# A fitted model's guesses for known or invented materials (not calculations)

Task: estimate the ML-r2SCAN result for the amorphous SiO2/HfO2 interface modified by an oxide layer of 50 at.% Po and 50 at.% Ta on a cation basis (remark: a learned potential made the glass; this method failed a lab check; the HfO2 is largely crystalline).
Answer: ΔVT -0.803 V

Q: What does ML-r2SCAN give for the amorphous SiO2/HfO2 interface modified by an oxide layer of 75 at.% Y and 25 at.% Al on a cation basis (remark: a learned potential made the glass; this method failed a lab check; the HfO2 is largely crystalline)?
A: The ΔVT is -0.288 V.

Q: What does ML-r2SCAN give for the amorphous SiO2/HfO2 interface modified by an oxide layer of 75 at.% Rb and 25 at.% Hf on a cation basis (remark: a learned potential made the glass; this method failed a lab check; the HfO2 is largely crystalline)?
A: The ΔVT is -1.591 V.

Task: estimate the ML-r2SCAN result for amorphous SiO2/HfO2 with an oxide layer of 50% Na and 50% V (remark: a learned potential made the glass; this method failed a lab check; the HfO2 is largely crystalline).
Answer: ΔVT -1.096 V

Task: estimate the ML-r2SCAN result for the amorphous SiO2/HfO2 interface modified by an oxide layer of 50 at.% Al and 50 at.% Nd on a cation basis (remark: a learned potential made the glass; this method failed a lab check; the HfO2 is largely crystalline).
Answer: ΔVT -0.307 V

Q: What does ML-r2SCAN give for amorphous SiO2/HfO2 with an oxide layer of 75% Y and 25% Cs (remark: a learned potential made the glass; this method failed a lab check; the HfO2 is largely crystalline)?
A: The ΔVT is -0.789 V.

Q: What does ML-r2SCAN give for the amorphous SiO2/HfO2 interface modified by an oxide layer of 50 at.% Al and 50 at.% Ra on a cation basis (remark: a learned potential made the glass; this method failed a lab check; the HfO2 is largely crystalline)?
A: The ΔVT is -0.607 V.

Q: What does ML-r2SCAN give for the amorphous SiO2/HfO2 interface modified by an oxide layer of 75 at.% Cs and 25 at.% Hg on a cation basis (remark: a learned potential made the glass; this method failed a lab check; the HfO2 is largely crystalline)?
A: The ΔVT is -1.995 V.